ordered AlSb₀.₇₅P₀.₂₅ (space group P4̄3m) by ML-r2SCAN and r2SCAN+rVV10 → high-frequency dielectric constant 9.7
Li2GaAlO4 (space group Pmn21) by ML-DFT-HSE06 → high-frequency dielectric constant 2.81
Ba2SeO5 (space group I4mm) by ML-DFT-r2SCAN → clamped-ion permittivity ε_∞ computed with the r2SCAN functional 3.15
InBiS₃ (space group P2₁/m) by ML-DFT-r2SCAN → clamped-ion permittivity ε_∞ computed with the r2SCAN functional 8.8
KSbO2 (space group C2/c) by ML-DFT-HSE06 → high-frequency dielectric constant 3.42
Zn₂CaO₃ (space group P2/c) by ML-PBE0 → high-frequency dielectric constant 3.59
Ba₄SbBr₅ (space group Immm) by ML-HSEsol → high-frequency dielectric constant 3.89
CoY₂CaO₆ (space group P2₁/c) by ML-DFT-HSE06 → high-frequency dielectric constant 4.85
OsMoNa₂O₃F₇ (space group P2₁/m) by ML-DFT-HSE06 → high-frequency dielectric constant 2.61
AuCsS₃ (space group C2/c) by ML-r2SCAN and r2SCAN+rVV10 → high-frequency dielectric constant 4.63
Tl2SeO3 (space group Pban) by ML-DFT-r2SCAN → clamped-ion permittivity ε_∞ computed with the r2SCAN functional 4.65
Sr₃Se₂S (space group P3̄m1) by ML-DFT-r2SCAN → clamped-ion permittivity ε_∞ computed with the r2SCAN functional 4.56
CuScO₃ (space group P1̄) by ML-r2SCAN+U and HSE06 → high-frequency dielectric constant 6.40
SrClF₃ (space group P6̄m2) by ML-PBE0 → high-frequency dielectric constant 2.45
Na5Er4Si4O16F (space group I-4) by ML-DFT-HSE06 → high-frequency dielectric constant 2.86
Ge₂B₂O₇ (space group P1̄) by ML-DFT-r2SCAN → clamped-ion permittivity ε_∞ computed with the r2SCAN functional 3.41